Estimated by a model fitted to DFT

Compound  Space group  System  Method  Remark  Transition level ε(+2/+1) measured from the VBM [eV]
monoclinic HfO2  P21/c  Li on Hf's site next to interstitial Cu  ML-HSE  shallow levels aren't counted  0.74